Rough figures, taken from calculations and perturbed at random

{"formula": "4H-silicon carbide", "sg": "P6_3mc", "case": "(As_{Si} + Cl_{C}) complex", "xc": "approximate hybrid DFT (HSE06)", "remark": "As_Si–Cl_C(+4) may not be converged", "binding energy E_b (As_{Si}^{•} + Cl_{C}^{•••} -> (As_{Si}-Cl_{C})^{••••}, positive = bound) [eV]": -2.15}